Learned estimates of DFT results for known or invented materials:

When amorphous 58.9TeO₂-22.7Al₂O₃-18.4SiO₂ (mol%) is calculated with ML-r²SCAN+rVV10 (remark: a learned potential made the glass), the average cation coordination number is 4.1. We ran ML-r²SCAN+U+rVV10 on MoK₃F₇ [Cm, No. 8] and found that its energy distance to the next-lowest conduction band with the same spin orientation is 1.2 eV. When Sr₉P₄H₈Cl₆ [P1, No. 1] is calculated with ML-r2SCAN meta-GGA, the vibrational contribution to the free energy at 200 K is 58 meV per atom. When Sr2Al2Zn15 [R-3m] is calculated with ML-r2SCAN meta-GGA, the maximum Drude plasma frequency is 4.4 eV.